Estimated by a model fitted to DFT

Compound  Functional  Remark  Work of separation [J/m²]
rhombohedral Bi (0001) covered by orthorhombic ScGe₂ (010)  ML-predicted r²SCAN+rVV10  -  0.96
Cu (111)/WB (110)  ML-predicted r²SCAN+rVV10  this method has passed no lab check, and failed one on pairs that react  3.44
Fm-3m LaBi(100) on P213 RhSi(111)  ML-predicted r²SCAN+rVV10  -  2.12
I-42m Ag2BaGeS4(001) on R-3m CuGaO2(01-12)  ML-predicted r²SCAN+rVV10  -  0.56
La (111)/TaC (001)  ML-predicted r²SCAN+rVV10  this method has passed no lab check, and failed one on pairs that react  2.52
hexagonal Ta₃AlC₂ (0001) covered by cubic V₃Si (111)  ML-predicted r²SCAN+rVV10  -  4.47
cubic LaS (100) covered by TaN (112̄0) (P6̄m2)  ML-predicted r²SCAN+rVV10  -  2.16
B2 ErMg (100) covered by cubic VN (100)  ML-predicted r²SCAN+rVV10  -  2.65
Im-3m Na(110) on Fdd2 Sr3P4(100)  ML-predicted r²SCAN+rVV10  this method failed a lab check: work of separation  0.83
orthorhombic BaTiO₃ (100) covered by orthorhombic HfSi₂ (010)  ML-predicted r²SCAN+rVV10  this method failed a lab check: work of separation  2.34
cubic KBr (100) covered by tetragonal Ir₃Si (001)  ML-predicted r²SCAN+rVV10  this method failed a lab check: work of separation  0.57
hexagonal YB₂ (101̄0) covered by cubic HfRu (100)  ML-predicted r²SCAN+rVV10  -  6.48
hexagonal YGa₂ (0001) covered by hexagonal Be (0001)  ML-predicted r²SCAN+rVV10  -  2.76
β-YSF (101̄0) covered by rhombohedral RbHoSe₂ (101̄1)  ML-predicted r²SCAN+rVV10  -  0.52
P63mc BeO(10-10) on P-3m1 BaMg2As2(0001)  ML-predicted r²SCAN+rVV10  -  0.83
cubic ScB₁₂ (110) covered by β-W (100)  ML-predicted r²SCAN+rVV10  -  5.25
Fm-3m HfO2(110) on Pnma SrCaGe(100)  ML-predicted r²SCAN+rVV10  -  1.43
R-3m Sr3P2O8(01-12) on R-3c Cr2O3(01-12)  ML-predicted r²SCAN+rVV10  -  0.89
Pm-3m MgAg(110) on R-3c Al2O3(0001)  ML-predicted r²SCAN+rVV10  this method failed a lab check: work of separation  1.55
cubic Ag₂O (110) covered by bcc Mo (110)  ML-predicted r²SCAN+rVV10  this method failed a lab check: work of separation  4.48
Fm-3m Pt(111) on Fm-3m CaF2(111)  ML-predicted r²SCAN+rVV10  this method failed a lab check: work of separation  0.52
orthorhombic Y₄C₅ (010) covered by monoclinic TaS₃ (101̄)  ML-predicted r²SCAN+rVV10  -  1.96
tetragonal ZnF₂ (110) covered by hexagonal Hf (101̄0)  ML-predicted r²SCAN+rVV10  this method failed a lab check: work of separation  2.87
MAX-phase Ti₂GaN (101̄1) covered by cubic LaTe (100)  ML-predicted r²SCAN+rVV10  -  1.42